Learned estimates of DFT results for known or invented materials

CuZnFeH6 [P4_2nm] by ML-r2SCAN+U → predicted band gap 1.08 eV
Be3Sb2P4 [P-1] by ML-r2SCAN+rVV10 → predicted band gap 0.13 eV
Hf6BeCd2 [P-62m] by ML-PBEsol → predicted band gap 0.00 eV
K2LaIO6 [Fm-3m] by ML-r2SCAN → predicted band gap 3.44 eV